Surrogate-model predictions

Task: estimate the ML-predicted HSE06 result for the As_Hf substitutional defect directly beside substitutional K on the Hf site in Hf0.5Zr0.5O2 in hafnia's polar orthorhombic form, with Hf and Zr in alternate (001) planes (remark: shallow levels aren't counted).
Answer: CBM-referenced depth of ε(-2/-4) 1.61 eV

Q: What does ML-estimated hybrid DFT (HSE06) give for vanadium in an interstitial position adjacent to an O vacancy in monoclinic Ga2O3 (remark: shallow levels aren't counted)?
A: The donor level (0/1+) below Ec is 0.35 eV.